Please note that all values here are machine-learned estimates of the indicated method's results, not actual calculations or measurements. Some random noise has been added.

The estimated HSE06 prediction for the sequential binding energy (energy with which the preformed neutral cluster holds one further neutral interstitial) of a vacancy decorated with three Sb on adjacent substitutional sites in silicon after capturing the Fe_i defect is 1.8 eV.
The estimated HSE06 result for the stepwise interstitial binding energy of one Zn atom in an interstitial position attached to a vacancy decorated with three P on adjacent substitutional sites in silicon (remark: all defects neutral) is about 5.2 eV.
The estimated r2SCAN data give the relaxed work of separation for an interface holding 0.56 ML of H between Ag(111) and Si-ended A15-type V3Si(111) (remark: not checked against measurements) as about 1.3 J/m2.
We report the estimated HSE06 defect binding energy (pair and separate parts all uncharged, positive means bound) for the first-neighbour pair formed by an extra Cu atom between lattice sites and an extra F atom between lattice sites in SiGe as about 0.81 eV.
Going by estimated HSE06, the pair binding energy (energy of the isolated neutral defects minus that of the neutral pair) for interstitial vanadium with a single Cd atom replacing B as its nearest neighbour in cubic BN should be 4.95 eV.
Estimated HSE06 puts the neutral binding energy (referenced to the two isolated neutral defects, positive if pairing is favoured) for the B-on-Si substitution with an extra W atom between lattice sites as its nearest neighbour in SiGe, ordered as zinc blende (the real alloy is random) at 1.50 eV.
This section concerns Mn substituting for Ge and the In_Ge substitutional defect in adjacent positions in the SiGe, ordered as zinc blende (the real alloy is random) lattice, whose binding energy (energy released when two neutral defects form a neutral pair) in estimated HSE06 is 0.7 eV.
The estimated r2SCAN functional places the relaxed film-substrate work of separation for the Ag(001)/Ta-ended ε-TaN-type TaN(0001) interface after the addition of H at 5.1 atoms per nm² (remark: not checked against measurements) at about 2.2 J/m2.
Checked the estimated HSE06 defect-pair binding energy for an extra Fe atom on the monolayer immediately neighbouring Cr at a site normally held by W in monolayer WS2 (remark: all defects neutral) and got 2.46 eV.
[estimated HSE06] The capture energy (drop in energy on adding one neutral interstitial to the neutral cluster) for the N interstitial added to a vacancy decorated with one Se on adjacent substitutional sites in Ge is 3.2 eV.
If you need the impurity-modified work of separation for the La(111)/B-ended aluminium diboride-type ZrB2(0001) stack with O at a dose of 9.0e14 cm^-2 between the layers (remark: not checked against measurements), estimated r2SCAN gives 0.28 J/m2.
With the estimated r2SCAN functional, the energy of segregation (dopant at the optimal interface site minus dopant in the semiconductor) for interstitial B where Zr5Si3 (Mn5Si3 type) meets Si(111) (remark: an idealized interface) works out to -5.7 eV.
Within estimated r2SCAN, the interfacial dopant segregation energy for an interface between TiGa3 and Si(001) containing the S-on-Si substitution (remark: an idealized interface) comes to -1.72 eV.
The estimated r2SCAN value of the interfacial segregation energy for a substitutional Ge atom located at the Si(111)/Y3Ge5 boundary (remark: an idealized interface) is about -0.36 eV.
Note that the estimated r2SCAN+rVV10 interfacial work of separation for TiN(001) on SiO2(0001) (quartz structure) with 7.8 atoms of H per square nanometre trapped beneath the film (remark: this method failed a lab check: a work of adhesion's change between two substrates) is 0.5 J/m².
If you need the defect-pair binding energy for H at a site normally held by As as a nearest neighbour of interstitial Fe in GaAs (remark: all defects neutral), estimated HSE06 gives 2.5 eV.
